Machine-learning estimates, not calculations

With ML-estimated r2SCAN+rVV10, we obtain for Pm-3m ScRh3(111) on Pm-3m HoMg(110) a work of separation W$_{sep}$ of 3.37 J/m^2.
Calculations on a tetragonal RuO$_{2}$(110)/hexagonal SrP(10-10) junction with ML-estimated r2SCAN+rVV10 (remark: this method failed a lab check: work of separation) yield a work of separation W$_{sep}$ of 2.5 J/m^2.
With ML-estimated r2SCAN+rVV10, we obtain for Pm-3m TiRu(100) on P4132 Nb3Al2C(100) a work of separation W$_{sep}$ of 4.99 J/m^2.
With ML-estimated r2SCAN+rVV10, we obtain for a cubic HfN(100)/cubic Mg$_{2}$Ge(111) junction (remark: this method failed a lab check: work of separation) a work of separation W$_{sep}$ of 1.09 J/m^2.